ML-r2SCAN+rVV10 gives Cu(111)/Ni$_2$Si(100) an interfacial distance of 1.7 Å.
ML-r2SCAN+rVV10 gives Re(0001)/Ta-ended Ta$_2$B(001) an interfacial distance of 2.3 Å.
ML-r2SCAN+rVV10 predicts that Os(0001)/LiF(001) has an interfacial distance of 2.9 Å.
ML-r2SCAN+rVV10 gives RuAl(110)/MoO$_2$(010) an interfacial distance of 1.4 Å.